Estimated by a model fitted to DFT

formula & case & functional & defect-pair binding energy for Ga_Si(0) + In_Si(+1) → Ga_Si–In_Si(+1) [eV] \\
\hline
hafnon, HfSiO4 & one Ga atom in place of a host Si atom adjacent to In substituting for Si & ML-predicted HSE06 & 0.47 \\